Machine-learning estimates, not calculations

surrogate r²SCAN+rVV10 predicts that the Ta(110)/Sb(01-15) interface has a work of separation W_sep of 2.6 J/m2.
surrogate r²SCAN+rVV10 predicts that the ZrRu(100)/Ca2SnO4(010) interface (remark: this method failed a lab check: work of separation) has a work of separation W_sep of 4.1 J/m2.
surrogate r²SCAN+rVV10 predicts that the PtTe2(0001)/TiS3(001) interface (remark: this method failed a lab check: work of separation) has a work of separation W_sep of 0.4 J/m2.
surrogate r²SCAN+rVV10 gives Fm-3m Ni(111) on Pm-3m Sr3SnO(100) a work of separation W_sep of 2.2 J/m2.
surrogate r²SCAN+rVV10 gives the Ag2O3(010)/CdCN2(01-12) interface a work of separation W_sep of 1.8 J/m2.
surrogate r²SCAN+rVV10 gives the Al(111)/Ca2Sn(100) interface (remark: this method failed a lab check: work of separation) a work of separation W_sep of 1.1 J/m2.
surrogate r²SCAN+rVV10 gives the TaB(010)/RuO2(101) interface a work of separation W_sep of 5.1 J/m2.
surrogate r²SCAN+rVV10 gives the Cu2SnTe3(101)/Ga(001) interface a work of separation W_sep of 1 J/m2.
surrogate r²SCAN+rVV10 gives the Hf5Al3N(10-10)/Co2AlSi2(01-11) interface a work of separation W_sep of 3.2 J/m2.
surrogate r²SCAN+rVV10 predicts that the ScB2(0001)/BiTi8O7(010) interface has a work of separation W_sep of 3.7 J/m2.
surrogate r²SCAN+rVV10 predicts that P4/mmm FePt(001) on Pnnm In4Te3(010) (remark: this method failed a lab check: work of separation) has a work of separation W_sep of 1.7 J/m2.
surrogate r²SCAN+rVV10 predicts that P-62m TaN(10-10) on R-3m RbHoS2(0001) (remark: this method failed a lab check: work of separation) has a work of separation W_sep of 0.4 J/m2.
surrogate r²SCAN+rVV10 predicts that R-3m NaTmS2(10-14) on C2/m Y2Si2O7(110) has a work of separation W_sep of 0.9 J/m2.
surrogate r²SCAN+rVV10 gives the LaH2(111)/YGe(010) interface a work of separation W_sep of 1.6 J/m2.
surrogate r²SCAN+rVV10 gives P42/mnm TaO2(110) on Pbcn W2C(111) a work of separation W_sep of 2.4 J/m2.
surrogate r²SCAN+rVV10 predicts that the RbTmO2(0001)/K3Bi(0001) interface has a work of separation W_sep of 0.6 J/m2.
surrogate r²SCAN+rVV10 gives the CoPt(001)/AgCl(100) interface (remark: this method failed a lab check: work of separation) a work of separation W_sep of 1.3 J/m2.
surrogate r²SCAN+rVV10 predicts that the Fe(110)/BiCuS2(001) interface (remark: this method failed a lab check: work of separation) has a work of separation W_sep of 2.2 J/m2.
surrogate r²SCAN+rVV10 gives the Ni3Sn4(100)/NiAl(111) interface a work of separation W_sep of 3.4 J/m2.
surrogate r²SCAN+rVV10 gives P31c Ge3N4(10-10) on P4/nmm CaHCl(001) a work of separation W_sep of 0.3 J/m2.
surrogate r²SCAN+rVV10 predicts that the cubic CdSe(110)/Mg2Ge(110) interface has a work of separation W_sep of 1.4 J/m2.
surrogate r²SCAN+rVV10 gives the Nb5Se4(110)/cubic GeTe(111) interface (remark: this method failed a lab check: work of separation) a work of separation W_sep of 0.8 J/m2.
surrogate r²SCAN+rVV10 predicts that Pbam Ru5Si3(010) on Pbcn CaNb2O6(100) (remark: this method failed a lab check: work of separation) has a work of separation W_sep of 0.8 J/m2.
surrogate r²SCAN+rVV10 predicts that the Bi(01-12)/Ta5Si3(211) interface has a work of separation W_sep of 2 J/m2.